Surrogate-model predictions (not calculations)

With ML-r²SCAN, we obtain for trigonal Ba2PdZn6 (space group P-3m1) a (ρλ)_max (worst transport axis) of 18.3 ×10⁻¹⁶ Ω m².
With ML-r²SCAN, we obtain for Mn3Ge4 (space group R-3m) a (ρλ)_max (worst transport axis) of 35.0 ×10⁻¹⁶ Ω m².